monolayer WSe2 on TiN(100) was studied in ML-r²SCAN+rVV10, where its unrelaxed work of adhesion equals 0.64 J/m^2.

Within ML-r2SCAN, amorphous Zr16Se48S36 (remark: a learned potential made the glass) is found to have a static k value of 10.9.

Within ML-r2SCAN, Ba₃Nb₂O₈ (R3̄m) is found to have an electronic dielectric permittivity εel (r2SCAN meta-GGA) of 3.55.

The (101̄) face of Tl₄O(CO₃) (P2₁) (from the bulk band edges) was studied in ML-HSE06, where its IP equals 5.23 eV.

ZnO (0001̄) covered by Zr₅Pb₃ was studied in ML-r²SCAN with HSE06 band edges (remark: this method failed a lab check), where its Schottky barrier height for electrons equals 0.01 eV.

the Ga (010)/TiN (001) (rock salt type) interface was studied in ML-r²SCAN+rVV10 (remark: this method failed a lab check), where its work of separation equals 1.26 J/m^2.

Within ML-r2SCAN, ordered Ba₀.₇₅Ca₀.₂₅MgF₄ (Cm) (remark: without LO-TO splitting) is found to have a maximum zone-center phonon frequency (no LO-TO splitting) of 542 cm⁻¹.

In₈Si₄₉P₄₃ glass was studied in ML-r²SCAN with HSE06's shift (remark: a learned potential made the glass; this method failed a lab check), where its predicted Tauc band gap equals 1.58 eV.

Within ML-r2SCAN, BaPtSe3 (P212121) is found to have a hole effective mass of 1.29 m_e.

Within ML-r²SCAN with HSE06's shift, Ge₁₂Sb₁₂Se₆₅Te₁₁ glass (remark: a learned potential made the glass; this method failed a lab check) is found to have a predicted Tauc band gap of 1.31 eV.

Within ML-r²SCAN+rVV10, a NiAl (110) contact to monolayer PtSe₂ is found to have an unrelaxed work of adhesion of 1.09 J/m^2.

6H-SiC (0001̄) covered by Ti₂N was studied in ML-r2SCAN, where its interface energy per unit area equals 1.83 J/m^2.

The (012) face of CoNi₃Si₄ (P2₁/m) was studied in ML-RPBE, where its S adsorption energy (RPBE) equals -1.18 eV.

Within ML-r²SCAN+rVV10, Li₂BiSbS₄ (P2/m) is found to have a hole effective mass of 0.55 m_e.

Within ML-r²SCAN+rVV10, Pm-3m BaSnO3(100) on P43212 ZnP2(001) (remark: this method failed a lab check) is found to have a work of separation of 1.22 J/m^2.

Within ML-r²SCAN+rVV10, LiBrO₂·3H₂O (P1̄) is found to have a formation energy per atom of -0.97 eV/atom.

Within ML-r²SCAN+rVV10 with HSE06 band edges, a WC (112̄0) contact to Bi₂O₂Se (103) (remark: this method failed a lab check) is found to have a Schottky barrier height for electrons of -0.40 eV.

BaHf0.75Ti0.25O3/SrZr0.75Ti0.25O3 on LaSc0.25In0.75O3(001) was studied in an ML model of a dielectric-dependent hybrid with spin–orbit coupling (remark: this method failed a lab check), where its conduction band offset ΔEc (positive if lower in BaHf₀.₇₅Ti₀.₂₅O₃) equals 0.14 eV.

Within ML-r2SCAN, Ba3In2(AsO4)4 (P21/c) is found to have a me* of 0.44 m_e.

Within ML-r2SCAN, amorphous SiO2/HfO2 with an oxide layer of 50% In and 50% P (remark: a learned potential made the glass; this method failed a lab check; the HfO2 is largely crystalline) is found to have a threshold-voltage change (ΔVTH) of -0.257 V.

Nb₃V₂Ge₃ (P6₃/mcm) was studied in ML-r2SCAN, where its resistivity ρ at 300 K equals 104 uOhm cm.

Within ML-r2SCAN, the (132) surface of Lu2Ge2O7 (C2/m) is found to have a γ_surf of 1.24 J/m^2.

NaLaBiH (I4̄3m) was studied in ML-r2SCAN, where its me* equals 0.58 m_e.

the SiB₃ (100)/tetragonal GeO₂ (101) interface was studied in ML-r²SCAN+rVV10 with HSE06 band edges, where its valence band offset ΔEv (positive if lower in GeO₂) equals 2.24 eV.